Surrogate-model predictions for real and hypothetical materials

ML-r2SCAN+rVV10 with HSE06 band edges gives a cubic AuZn (110)/tetragonal Ba3SiO5 (110) stack (remark: this method failed a lab check) an electron barrier of 2.5 eV. ML-r2SCAN+rVV10 with HSE06 band edges predicts that a tetragonal Nb5Te4 (100)/rhombohedral LaInO3 (11-20) stack (remark: this method failed a lab check) has an electron barrier of 1.0 eV. ML-r2SCAN+rVV10 with HSE06 band edges predicts that a fcc Rh (100)/tetragonal AgGaSe2 (110) stack (remark: this method failed a lab check) has an electron barrier of 0.1 eV. ML-r2SCAN+rVV10 with HSE06 band edges gives a γ′-Cu3Al (100)/wolframite InNbO4 (110) stack, fit 2 (remark: this method failed a lab check) an electron barrier of 1.1 eV. ML-r2SCAN+rVV10 with HSE06 band edges predicts that a tetragonal MoSi2 (001)/tetragonal NaMgAs (001) stack (remark: this method failed a lab check) has an electron barrier of 1.1 eV. ML-r2SCAN+rVV10 with HSE06 band edges predicts that a cubic TaIr3 (110)/orthorhombic Sr3P4 (010) stack (remark: this method failed a lab check) has an electron barrier of 0.6 eV. ML-r2SCAN+rVV10 with HSE06 band edges gives a monoclinic ZrTe3 (001)/tetragonal PtS (101) stack (remark: this method failed a lab check) an electron barrier of 1.0 eV. ML-r2SCAN+rVV10 with HSE06 band edges gives a hexagonal C (0001)/monoclinic LaVO4 (010) stack (remark: this method failed a lab check) an electron barrier of 1.4 eV. ML-r2SCAN+rVV10 with HSE06 band edges gives a hexagonal Pt2Ge (10-10)/orthorhombic SrSi6N8 (100) stack (remark: this method failed a lab check) an electron barrier of 2.4 eV. ML-r2SCAN+rVV10 with HSE06 band edges gives a hexagonal Mg (0001)/orthorhombic Sr2Nb2O7 (010) stack (remark: this method failed a lab check) an electron barrier of 0.0 eV. ML-r2SCAN+rVV10 with HSE06 band edges predicts that a body-centered tetragonal In (101)/PbFCl-type NdSF (001) stack (remark: this method failed a lab check; 4f levels left out) has an electron barrier of -0.2 eV. ML-r2SCAN+rVV10 with HSE06 band edges gives Im-3m Fe(110) on Fm-3m SrS(100), fit 2 (remark: this method failed a lab check) an electron barrier of 0.5 eV. ML-r2SCAN+rVV10 with HSE06 band edges predicts that a cubic LaSe (100)/cubic Rb2O (100) stack (remark: this method failed a lab check) has an electron barrier of 1.8 eV. ML-r2SCAN+rVV10 with HSE06 band edges gives I4/mcm W2B(001) on P42/mnm SnO2(101) (remark: this method failed a lab check) an electron barrier of -0.2 eV. ML-r2SCAN+rVV10 with HSE06 band edges gives a cubic NiAl (110)/cubic Rb2O (111) stack (remark: this method failed a lab check) an electron barrier of 2.1 eV. ML-r2SCAN+rVV10 with HSE06 band edges gives Pmmn Cu3Al(100) on Pm-3m TlBr(110), fit 3 (remark: this method failed a lab check) an electron barrier of 0.2 eV.